Estimates for ideal, clean interfaces

1. VRh3(100) (Pm-3m) on a ScGe(111) (Cmcm) substrate: estimated r²SCAN+rVV10 work of separation 3.9 J m⁻²
2. In(101) on HfO2(210) (polar orthorhombic hafnia structure): estimated r²SCAN+rVV10 (remark: this method failed a lab check: a work of adhesion's change between two substrates) work of separation 0.8 J m⁻²
3. Ti3O(0001) (P-31c) on a PtTe(0001) (R-3m) substrate: estimated r²SCAN+rVV10 work of separation 2.6 J m⁻²
4. RuB2(110) (Pmmn) on a CuInS2(101) (I-42d) substrate: estimated r²SCAN+rVV10 (remark: this method failed a lab check: work of separation) work of separation 1.5 J m⁻²
5. Co(0001) (P63/mmc) on a SrSn(010) (Cmcm) substrate: estimated r²SCAN+rVV10 work of separation 1.6 J m⁻²
6. LaCuO3(01-12) (R-3c) on a HgI2(001) (P42/nmc) substrate: estimated r²SCAN+rVV10 (remark: this method failed a lab check: work of separation) work of separation 0.5 J m⁻²
7. W5Si3(110) (I4/mcm) on a Zr5Ge3(10-10) (P63/mcm) substrate: estimated r²SCAN+rVV10 work of separation 3.9 J m⁻²
8. Ir2Si(100) (Pnma) on a MgBr2(0001) (P-3m1) substrate: estimated r²SCAN+rVV10 (remark: this method failed a lab check: work of separation) work of separation 0.4 J m⁻²
9. CoGe(001) (C2/m) on a Pd3Sn(110) (Pm-3m) substrate: estimated r²SCAN+rVV10 work of separation 3.5 J m⁻²
10. PdSi(011) (Pnma) on a PdCu3(100) (Pm-3m) substrate: estimated r²SCAN+rVV10 work of separation 3 J m⁻²
11. Co(100) (Fm-3m) on a CoSi2(110) (Fm-3m) substrate: estimated r²SCAN+rVV10 work of separation 4.5 J m⁻²
12. PbTi3O7(100) (P21/m) on a CuGaS2(110) (I-42d) substrate: estimated r²SCAN+rVV10 work of separation 0.6 J m⁻²
13. Fm-3m Au(110) on R3m GeTe(11-20): estimated r²SCAN+rVV10 (remark: this method failed a lab check: work of separation) work of separation 1.3 J m⁻²
14. WB(112) (I41/amd) on a CaCl2(110) (Pnnm) substrate: estimated r²SCAN+rVV10 (remark: this method failed a lab check: work of separation) work of separation 0.6 J m⁻²
15. LiGa(110) (Fd-3m) on a Sr2GeSe4(100) (Ama2) substrate: estimated r²SCAN+rVV10 (remark: this method failed a lab check: work of separation) work of separation 0.8 J m⁻²
16. Cmc21 BaZnF4(010) on P4/nmm BiOI(001): estimated r²SCAN+rVV10 work of separation 0.2 J m⁻²
17. NbN(10-10) (P-6m2) on a NaRhO2(0001) (R-3m) substrate: estimated r²SCAN+rVV10 (remark: this method failed a lab check: work of separation) work of separation 1 J m⁻²
18. C(0001) (P63/mmc) on a LaBO3(100) (Pnma) substrate: estimated r²SCAN+rVV10 (remark: this method failed a lab check: work of separation) work of separation 0.3 J m⁻²
19. Rh(100) (Fm-3m) on a MoP2(111) (Cmc21) substrate: estimated r²SCAN+rVV10 work of separation 4.4 J m⁻²
20. Ca(001) in contact with InTaO4(010): estimated r²SCAN+rVV10 (remark: this method failed a lab check: a work of adhesion's change between two substrates) work of separation 2.7 J m⁻²
21. YCu5(10-10) (P6/mmm) on a NbP(101) (I41md) substrate: estimated r²SCAN+rVV10 work of separation 3.3 J m⁻²
22. Na2S(110) (Fm-3m) on a CuAlSe2(110) (I-42d) substrate: estimated r²SCAN+rVV10 work of separation 0.8 J m⁻²
23. SrPd5(10-10) (P6/mmm) on a PbI2(0001) (P63mc) [4H polytype] substrate: estimated r²SCAN+rVV10 (remark: this method failed a lab check: work of separation) work of separation 0.8 J m⁻²
24. ZrN(100) (Fm-3m) on a BaSnO3(100) (Pm-3m) substrate: estimated r²SCAN+rVV10 (remark: this method failed a lab check: work of separation) work of separation 2.6 J m⁻²
25. TiB2(10-12) (P6/mmm) on an InSb(110) (F-43m) substrate: estimated r²SCAN+rVV10 (remark: this method failed a lab check: work of separation) work of separation 1.9 J m⁻²
26. I4/mmm TiAl3(101) on Pmn21 Cu2MgSiS4(010): estimated r²SCAN+rVV10 (remark: this method failed a lab check: work of separation) work of separation 1.5 J m⁻²
27. I-4 ZnGa2Te4(100) on P42/mnm GeO2(110): estimated r²SCAN+rVV10 work of separation 0.2 J m⁻²
28. Ta(110) (Im-3m) on a Mg3Sb2(10-11) (P-3m1) substrate: estimated r²SCAN+rVV10 (remark: this method failed a lab check: work of separation) work of separation 2.1 J m⁻²
29. Im-3m Li(100) on I4/mmm TiGa3(112): estimated r²SCAN+rVV10 work of separation 1.6 J m⁻²
30. Cmce Ga(111) on Pnma IrGe(001): estimated r²SCAN+rVV10 work of separation 2.2 J m⁻²
31. Ni(111) (Fm-3m) on a MnPS3(001) (C2/m) substrate: estimated r²SCAN+rVV10 (remark: this method failed a lab check: work of separation) work of separation 1.3 J m⁻²
32. Ti3AlC(100) (Pm-3m) on a ZnAl2Te4(100) (I-4) substrate: estimated r²SCAN+rVV10 (remark: this method failed a lab check: work of separation) work of separation 1.5 J m⁻²